Machine-learning estimates, not calculations

{"compound": "cubic TiPtGe(100) on top of cubic CdS(100)", "method": "estimated r2SCAN+rVV10", "separation work [J/m²]": 1.93}
{"compound": "orthorhombic Si2CN4(100) on top of matlockite-type BaHBr(001)", "method": "estimated r2SCAN+rVV10", "separation work [J/m²]": 0.59}
{"compound": "Sn-terminated Ti2SnC(0001) (211 MAX structure)–Ba(110) interface", "method": "estimated r2SCAN+rVV10", "remark": "this method has passed no lab check, and failed one on pairs that react", "ideal work of separation (W_sep) [J/m²]": 2.06}
{"compound": "α-W(100) on top of cubic MgAu(111)", "method": "estimated r2SCAN+rVV10", "separation work [J/m²]": 3.31}
{"compound": "hexagonal Cr2AlC(0001) on top of zircon TbVO4(100)", "method": "estimated r2SCAN+rVV10", "remark": "this method failed a lab check: work of separation", "separation work [J/m²]": 1.88}
{"compound": "hexagonal PtSb(10-10) on top of face-centered cubic Rh(111)", "method": "estimated r2SCAN+rVV10", "separation work [J/m²]": 2.45}
{"compound": "R-3m Y2C(0001) on P-3m1 La2O2Se(01-11)", "method": "estimated r2SCAN+rVV10", "remark": "this method failed a lab check: work of separation", "separation work [J/m²]": 1.31}
{"compound": "cubic Nb3Pt(110) on top of orthorhombic BeSiN2(010)", "method": "estimated r2SCAN+rVV10", "remark": "this method failed a lab check: work of separation", "separation work [J/m²]": 3.06}
{"compound": "hexagonal Mg(0001) on top of rhombohedral SrSn2As2(0001)", "method": "estimated r2SCAN+rVV10", "separation work [J/m²]": 0.63}
{"compound": "fluorite-type DyH2(111) on top of Cu3Au-type VIr3(111)", "method": "estimated r2SCAN+rVV10", "separation work [J/m²]": 3.16}
{"compound": "P63/mmc Be(0001) on R-3c Al2O3(11-23)", "method": "estimated r2SCAN+rVV10", "remark": "this method failed a lab check: work of separation", "separation work [J/m²]": 1.46}
{"compound": "P-6m2 InSe(0001) on P-3m1 Mg3Sb2(0001)", "method": "estimated r2SCAN+rVV10", "separation work [J/m²]": 0.37}
{"compound": "tetragonal Pd4Se(001) on top of tetragonal WSi2(001)", "method": "estimated r2SCAN+rVV10", "separation work [J/m²]": 4.5}
{"compound": "tetragonal Nb5Se4(110) on top of tetragonal Na2HgO2(110)", "method": "estimated r2SCAN+rVV10", "remark": "this method failed a lab check: work of separation", "separation work [J/m²]": 1.05}
{"compound": "hexagonal CuAlO2(10-10) on top of cubic CsPbCl3(100)", "method": "estimated r2SCAN+rVV10", "separation work [J/m²]": 0.54}
{"compound": "α-Al(110) on top of cubic Ar(100)", "method": "estimated r2SCAN+rVV10", "remark": "this method failed a lab check: work of separation", "separation work [J/m²]": 0.15}
{"compound": "Ibam Ti6Ge5(010) on R-3c LaAlO3(11-20)", "method": "estimated r2SCAN+rVV10", "remark": "this method failed a lab check: work of separation", "separation work [J/m²]": 2.38}
{"compound": "cubic Cu3Au(100) on top of hexagonal WC(10-11)", "method": "estimated r2SCAN+rVV10", "separation work [J/m²]": 3.7}
{"compound": "tetragonal Mo2N(100) on top of orthorhombic Ti3B4(001)", "method": "estimated r2SCAN+rVV10", "separation work [J/m²]": 3.44}
{"compound": "TiSi2(001) [Fddd] on top of D8m W5Si3(110)", "method": "estimated r2SCAN+rVV10", "separation work [J/m²]": 4.26}
{"compound": "cubic TaC(100) on top of trigonal SiTe2(10-10)", "method": "estimated r2SCAN+rVV10", "separation work [J/m²]": 0.78}
{"compound": "I4/mcm Ta5Ge3(110) on Pm-3n V3Sb(100)", "method": "estimated r2SCAN+rVV10", "separation work [J/m²]": 4.31}
{"compound": "trigonal SrGeTeO6(0001) on top of orthorhombic Si2N2O(010)", "method": "estimated r2SCAN+rVV10", "separation work [J/m²]": 2.09}
{"compound": "I4/mcm Zr2Ni(110) on F-43m GaSb(100)", "method": "estimated r2SCAN+rVV10", "remark": "this method failed a lab check: work of separation", "separation work [J/m²]": 3.19}